Estimates, from a fitted model

For each compound: ML-estimated dielectric constant; ML-estimated hardness [gigapascals]; ML-estimated enthalpy of formation [eV/atom]; ML-estimated melting temperature [kelvins]
AlGeHO5Zn: 7.7 8.2 -2.24 1400
PbZr0.51Ge0.49O3: 123 4.60 -2.18 1400
K2VH3C2O7: 5.8 2.74 -1.70 800
Mg3O14SeTe4 [C2/c]: 13.3 4.50 -1.70 1100
Ca5O15V4: 10.1 5.1 -2.98 1500
BrC: 4.06 1.27 0.10 570
GdAl3Ga4O12: 13.4 13.4 -2.92 1800
Ba2O15P4Sr3: 11.2 4.11 -3.24 1700
CdHg2MoO6 [P-1]: 12.3 3.15 -1.29 1100
BrCl: 4.03 0.459 -0.12 220
MgSc4Sn3Te6S4: 37.2 1.75 -1.15 1300
CdSb2: 24.9 1.87 -0.03 720
BaSbH3O5: 10.7 2.26 -1.79 1100
Ba3O12Ta3Y [R-3m]: 29.4 8.1 -3.39 2000
Ca4AlB3O10: 9.2 6.9 -3.23 1700
Ba3O8Rb6Si2Sn: 10.7 2.58 -2.23 1200
F7H5IN: 4.31 0.491 -1.12 260
Ba3Ge3Nb2O16Zr: 17.8 6.0 -2.83 1800
Li0.15Zn0.85O: 8.0 4.57 -1.86 1900
F9K3La2: 8.5 1.43 -3.87 1200
Sc0.53Al0.47As: 16.2 4.80 -0.95 1600
Ca4Cu3ErO10: 17.0 6.6 -2.31 1600
O9Si3SrZr: 8.0 9.4 -3.36 1900
FeO7Sn2Sr2: 13.6 6.7 -2.37 1800
O10SSi2Zn3: 7.3 6.1 -2.24 1300
LuS6TaTi: 46.1 2.20 -1.52 1500
Nd2Co2Si0.98Pt0.02O7: 15.1 8.9 -2.83 1800
AgBiMoO8Se: 20.1 2.89 -1.22 930
Y0.13Zn0.87N [P6_3mc]: 14.0 8.0 -0.31 1600
Cs4F8Ir: 6.5 2.08 -2.59 880
NiO4Sr3: 13.6 5.8 -2.57 2100
C2Cl9Rb: 4.21 0.62 -0.65 280